compound, space group, theory, result
IrSbSi22O48, C2/m, ML-r2SCAN meta-GGA, elastic tensor component C66 80 GPa
Mn3SiS2F6, P2221, ML-r2SCAN+U and HSE06, maximum shear piezoelectric response d_shear 13 pC/N
SrSm2PtO5, P4/mbm, ML-r2SCAN meta-GGA, Debye temperature θD 333 K
BaSi, I41/acd, ML-r2SCAN meta-GGA, width of the largest phonon bandgap 70 1/cm